# Values estimated by a neural network (not simulated directly)

the In0.25Ga0.75As0.8125P0.1875/Al0.125Ga0.875As0.875P0.125 interface, strained to GaAs (110) was studied in ML-HSE06 with spin–orbit coupling (remark: this method failed a lab check), where its conduction-band offset (Al0.125Ga0.875As0.875P0.125 minus In0.25Ga0.75As0.8125P0.1875) equals 0.21 eV.
In0.1875Al0.8125N/In0.25Al0.375Ga0.375N on ZnO(0001) was studied in ML-HSE06 with spin–orbit coupling (remark: this method failed a lab check), where its conduction-band offset (In0.25Al0.375Ga0.375N minus In0.1875Al0.8125N) equals -0.59 eV.
Zn0.3125Cd0.6875Se/AlAs0.4375P0.5625 on In0.375Al0.625As(110) was studied in ML-HSE06 with spin–orbit coupling (remark: this method failed a lab check), where its conduction-band offset (AlAs0.4375P0.5625 minus Zn0.3125Cd0.6875Se) equals 0.49 eV.
Within ML-HSE06 with spin–orbit coupling, the In0.6875Al0.3125P0.875Sb0.125/Zn0.25Cd0.375Mg0.375S interface, strained to MgSe (001) (remark: this method failed a lab check) is found to have a conduction-band offset (Zn0.25Cd0.375Mg0.375S minus In0.6875Al0.3125P0.875Sb0.125) of -0.08 eV.
Within ML-HSE06 with spin–orbit coupling, the In0.3125Ga0.6875As0.625P0.375/InAs1−xPx (x = 0.5) interface, strained to InP (001) (remark: this method failed a lab check) is found to have a conduction-band offset (InAs0.5P0.5 minus In0.3125Ga0.6875As0.625P0.375) of -0.15 eV.
the GaAs/In0.375Al0.5625Ga0.0625As0.125P0.875 interface, strained to GaAs (001) was studied in ML-HSE06 with spin–orbit coupling (remark: this method failed a lab check), where its conduction-band offset (In0.375Al0.5625Ga0.0625As0.125P0.875 minus GaAs) equals 0.11 eV.
Within ML-HSE06 with spin–orbit coupling, the Si0.875Ge0.03125Sn0.09375/Hg0.125Zn0.875S0.4375Te0.5625 interface, strained to Ge (001) (remark: this method failed a lab check) is found to have a conduction-band offset (Hg0.125Zn0.875S0.4375Te0.5625 minus Si0.875Ge0.03125Sn0.09375) of 0.52 eV.
the InxGa1−xAs (x = 0.5)/In0.3125Al0.6875As0.375Sb0.625 interface, strained to InAs (001) was studied in ML-HSE06 with spin–orbit coupling (remark: this method failed a lab check), where its conduction-band offset (In0.3125Al0.6875As0.375Sb0.625 minus In0.5Ga0.5As) equals 1.11 eV.
GaAs0.6875P0.3125/Al0.8125Ga0.1875As on GaAs(001) was studied in ML-HSE06 with spin–orbit coupling (remark: this method failed a lab check), where its conduction-band offset (Al0.8125Ga0.1875As minus GaAs0.6875P0.3125) equals 0.02 eV.
Within ML-HSE06 with spin–orbit coupling, the Al0.3125Ga0.6875As0.6875Sb0.3125/InP interface, strained to GaSb (001) (remark: this method failed a lab check) is found to have a conduction-band offset (InP minus Al0.3125Ga0.6875As0.6875Sb0.3125) of -0.15 eV.
the CdSe/AlAs interface, strained to GaSb (001) was studied in ML-HSE06 with spin–orbit coupling (remark: this method failed a lab check), where its conduction-band offset (AlAs minus CdSe) equals 0.67 eV.
Within ML-HSE06 with spin–orbit coupling, the Al0.0625Ga0.9375As0.4375P0.5625/GaAs interface, strained to GaSb (001) (remark: this method failed a lab check) is found to have a conduction-band offset (GaAs minus Al0.0625Ga0.9375As0.4375P0.5625) of -0.19 eV.
the InAs1−xPx (x = 0.5625)/In0.25Al0.75As0.5Sb0.5 interface, strained to InP (001) was studied in ML-HSE06 with spin–orbit coupling (remark: this method failed a lab check), where its conduction-band offset (In0.25Al0.75As0.5Sb0.5 minus InAs0.4375P0.5625) equals 0.90 eV.
the AlAs1−xSbx (x = 0.9375)/InAs1−xPx (x = 0.9375) interface, strained to InP (001) was studied in ML-HSE06 with spin–orbit coupling (remark: this method failed a lab check), where its conduction-band offset (InAs0.0625P0.9375 minus AlAs0.0625Sb0.9375) equals -0.62 eV.
Within ML-HSE06 with spin–orbit coupling, the In0.1875Ga0.8125As0.9375Sb0.0625/MgS1−xSex (x = 0.3125) interface, strained to GaAs (001) (remark: this method failed a lab check) is found to have a conduction-band offset (MgS0.6875Se0.3125 minus In0.1875Ga0.8125As0.9375Sb0.0625) of 0.69 eV.
In0.1875Ga0.8125P/In0.25Al0.75As on In0.875Ga0.125P(001) was studied in ML-HSE06 with spin–orbit coupling (remark: this method failed a lab check), where its conduction-band offset (In0.25Al0.75As minus In0.1875Ga0.8125P) equals 0.29 eV.
Within ML-HSE06 with spin–orbit coupling, the GaAs1−xSbx (x = 0.3125)/AlxGa1−xAs (x = 0.6875) interface, strained to GaAs (001) (remark: this method failed a lab check) is found to have a conduction-band offset (Al0.6875Ga0.3125As minus GaAs0.6875Sb0.3125) of 0.18 eV.
Within ML-HSE06 with spin–orbit coupling, the Al0.1875Ga0.8125As0.0625Sb0.9375/In0.8125Al0.1875As0.75Sb0.25 interface, strained to InP0.6875Sb0.3125 (001) (remark: this method failed a lab check) is found to have a conduction-band offset (In0.8125Al0.1875As0.75Sb0.25 minus Al0.1875Ga0.8125As0.0625Sb0.9375) of -0.70 eV.
the GaAs/Al0.0625Ga0.9375As0.875P0.125 interface, strained to In0.1875Al0.8125P (001) was studied in ML-HSE06 with spin–orbit coupling (remark: this method failed a lab check), where its conduction-band offset (Al0.0625Ga0.9375As0.875P0.125 minus GaAs) equals 0.09 eV.
the Cd0.125Mg0.875S0.9375Se0.0625/InxAl1−xP (x = 0.1875) interface, strained to In0.125Ga0.875As (001) was studied in ML-HSE06 with spin–orbit coupling (remark: this method failed a lab check), where its conduction-band offset (In0.1875Al0.8125P minus Cd0.125Mg0.875S0.9375Se0.0625) equals -0.38 eV.
the In0.125Al0.5625Ga0.3125N/MgxZn1−xO (x = 0.125) interface, strained to Cd0.1875Zn0.8125O (0001) was studied in ML-HSE06 with spin–orbit coupling (remark: this method failed a lab check), where its conduction-band offset (Mg0.125Zn0.875O minus In0.125Al0.5625Ga0.3125N) equals -0.44 eV.
Within ML-HSE06 with spin–orbit coupling, GaAs0.4375Sb0.5625/Zn0.4375Cd0.3125Mg0.25Se on In0.3125Al0.6875Sb(110) (remark: this method failed a lab check) is found to have a conduction-band offset (Zn0.4375Cd0.3125Mg0.25Se minus GaAs0.4375Sb0.5625) of 0.24 eV.
the ZnxCd1−xSe (x = 0.6875)/AlxGa1−xAs (x = 0.875) interface, strained to Zn0.875Cd0.125Se (001) was studied in ML-HSE06 with spin–orbit coupling (remark: this method failed a lab check), where its conduction-band offset (Al0.875Ga0.125As minus Zn0.6875Cd0.3125Se) equals 0.50 eV.
Within ML-HSE06 with spin–orbit coupling, Zn0.25Cd0.75Se/In0.25Al0.3125Ga0.4375As on InP(001) (remark: this method failed a lab check) is found to have a conduction-band offset (In0.25Al0.3125Ga0.4375As minus Zn0.25Cd0.75Se) of 0.37 eV.